Predictions of a model fitted to DFT for materials that may not exist (not calculations):

| compound | theory | remark | n-SBH [eV] |
|---|---|---|---|
| LaPt2 (111)/rhombohedral Ga2O3 (0001) interface | ML-r²SCAN+rVV10 with HSE06 band edges | this method failed a lab check | 0.46 |
| HfB2 (10-11)/XeF3 (10-1) interface | ML-r²SCAN+rVV10 with HSE06 band edges | this method failed a lab check | 1.58 |
| TiN (100)/ZnPtF6 (01-12) interface | ML-r²SCAN+rVV10 with HSE06 band edges | this method failed a lab check | 1.03 |
| TaN (11-20) [P-6m2]/RbLaS2 (0001) interface | ML-r²SCAN+rVV10 with HSE06 band edges | this method failed a lab check | 3.06 |
| V (110)/CaO (100) interface | ML-r²SCAN+rVV10 with HSE06 band edges | this method failed a lab check | 1.01 |
| Cr3Si (110)/MgO (100) interface, lattice match 2 | ML-r²SCAN+rVV10 with HSE06 band edges | this method failed a lab check | 2.49 |
| tetragonal MoO2 (101)/Hf2N2S (0001) interface | ML-r²SCAN+rVV10 with HSE06 band edges | this method failed a lab check | 0.27 |
| Ta2AlC (0001)/rhombohedral Al2O3 (01-12) interface | ML-r²SCAN+rVV10 with HSE06 band edges | this method failed a lab check | 3.35 |
| TaSb2 (001)/Cu2ZnGeS4 (001) interface | ML-r²SCAN+rVV10 with HSE06 band edges | this method failed a lab check | 0.71 |
| Rh (111)/SrS (100) interface | ML-r²SCAN+rVV10 with HSE06 band edges | this method failed a lab check | 1.04 |
| Fd-3m YPt2(110) on P4/nmm LaCuOSe(101) | ML-r²SCAN+rVV10 with HSE06 band edges | this method failed a lab check | 1.42 |
| Ir (111)/Y2O3 (110) interface | ML-r²SCAN+rVV10 with HSE06 band edges | this method failed a lab check | 2.62 |
| MoC (10-10)/AgScTe2 (101) [P-42_1m] interface | ML-r²SCAN+rVV10 with HSE06 band edges | this method failed a lab check | 0.57 |
| Ta (110)/K2Te (111) interface | ML-r²SCAN+rVV10 with HSE06 band edges | this method failed a lab check | 0.09 |
| NbSe2 (0001)/Zr2N2S (0001) interface | ML-r²SCAN+rVV10 with HSE06 band edges | this method failed a lab check | 1.00 |
| Zr5Al3C (10-10)/KH (110) interface | ML-r²SCAN+rVV10 with HSE06 band edges | this method failed a lab check | 0.87 |
| Al (100)/In2O3 (100) interface | ML-r²SCAN+rVV10 with HSE06 band edges | this method failed a lab check | -0.50 |
| Fm-3m Rh(110) on I4/mmm Bi2O2Se(103) | ML-r²SCAN+rVV10 with HSE06 band edges | this method failed a lab check | -0.21 |
| TiSi (110)/tetragonal GeO2 (101) interface | ML-r²SCAN+rVV10 with HSE06 band edges | this method failed a lab check | 0.42 |
| Al (100)/tetragonal ZrO2 (100) interface | ML-r²SCAN+rVV10 with HSE06 band edges | this method failed a lab check | 0.98 |
| Im-3m Nb(100) on Pm-3m K3OI(100) | ML-r²SCAN+rVV10 with HSE06 band edges | this method failed a lab check | -0.14 |
| PtGe2 (110)/hexagonal MoS2 (0001) interface | ML-r²SCAN+rVV10 with HSE06 band edges | this method failed a lab check | 0.47 |
| Mo2C (010)/AlGaAs2 (112) [zincblende (110)] interface | ML-r²SCAN+rVV10 with HSE06 band edges | this method failed a lab check | 0.92 |
| ScPd3 (100)/cubic CdSe (110) interface | ML-r²SCAN+rVV10 with HSE06 band edges | this method failed a lab check | -0.18 |
| Cu (110)/Na2Te (110) interface | ML-r²SCAN+rVV10 with HSE06 band edges | this method failed a lab check | 0.63 |
| Ag (110)/Mg2GeO4 (110) interface, lattice match 2 | ML-r²SCAN+rVV10 with HSE06 band edges | this method failed a lab check | 2.04 |
| TiAl (110)/MgS (100) interface | ML-r²SCAN+rVV10 with HSE06 band edges | this method failed a lab check | 0.91 |
| Ti2GaN (0001)/Cu2ZnGeSe4 (101) interface | ML-r²SCAN+rVV10 with HSE06 band edges | this method failed a lab check | 0.13 |
| P63/mmc Ti2AlN(0001) on Pnma Sb2Se3(100) | ML-r²SCAN+rVV10 with HSE06 band edges | this method failed a lab check | 0.71 |
| MoN (10-10)/CdTe (110) interface | ML-r²SCAN+rVV10 with HSE06 band edges | this method failed a lab check | 0.07 |
| YSi (001)/BaNb2O6 (021) interface | ML-r²SCAN+rVV10 with HSE06 band edges | this method failed a lab check | 0.19 |
| SiTe2 (01-11)/GaSe (0001) [P6_3/mmc] interface | ML-r²SCAN+rVV10 with HSE06 band edges | this method failed a lab check | 1.19 |